Estimates from a network trained on simulations for possibly hypothetical materials (not calculations).

| Crystal | Space group | Case | Functional | Remark | Result |
|---|---|---|---|---|---|
| DyLaGa | P-62m | (11-21) surface | ML-RPBE | - | E_ads of CO (RPBE) -2.01 eV |
| Si24.3La10.9O64.9 glass | - | - | ML-DFT-r2SCAN | a learned potential made the glass | static dielectric constant 9.5 |
| orthorhombic Ca3YNi2Co2N4 | Cmm2, #35 | - | ML-DFT-PBEsol | - | compression modulus 124 GPa |
| SrTb6Rh | C2/c | - | ML-DFT-r2SCAN | 4f levels left out | estimated energy band gap 0.00 eV |
| AgDySe2 | P3m1 | - | ML-r2SCAN+rVV10 | - | shear modulus μ 15.9 GPa |
| orthorhombic GeMoS4 | Cmm2, #35 | F on the S site (FS) | ML-DFT-HSE06 | further charges may be stable | acceptor ionization energy (0/-1) 1.23 eV |
| orthorhombic Co9Ge3Bi12Pb2O36 | Pmn21, #31 | - | ML-r2SCAN+rVV10 | - | shear modulus μ 36.6 GPa |
| BaRaSrFeN3 | P1 | (011) surface | ML-DFT-r2SCAN | - | HCOO adsorption energy (r2SCAN) -3.24 eV |
| orthorhombic NaCdAsO4 | Pnma, #62 | - | ML-DFT-HSE06 | - | high-frequency dielectric constant 2.92 |
| KTaO3/KSb0.5Nb0.5O3 heterostructure grown on SrTiO3(001) | - | - | an ML model of a dielectric-dependent hybrid+SOC | this method failed a lab check | valence band lineup (first layer measured from the second layer) 0.25 eV |
| In14.6Sr13Ge9.8Ga3.3O59.3 glass | - | - | ML-r2SCAN+rVV10 | a learned potential made the glass | E-modulus 74 GPa |
| tetragonal La2Ir3NiGe4 | P-4m2, #115 | - | ML-DFT-r2SCAN | - | estimated energy band gap 0.00 eV |
| monoclinic YTeSe4 | C2/m, #12 | (11-1)-oriented surface | ML-r2SCAN+rVV10 | - | surface formation energy 0.24 J m-2 |
| monoclinic SrMoSiO5 | C2/c, #15 | - | ML-r2SCAN+U and HSE06 | - | high-frequency dielectric constant 5.24 |
| monolayer GaSe on W(110) | - | - | ML-r2SCAN+rVV10 | - | unrelaxed interfacial cleavage energy 1.78 J m-2 |
| triclinic SrScRhS4 | P-1, #2 | (Sr_Rh + Rh_Sr) defect complex, charge: 0 | ML-r2SCAN+rVV10 | - | defect formation energy E_form of a closely spaced antisite pair 3.26 eV |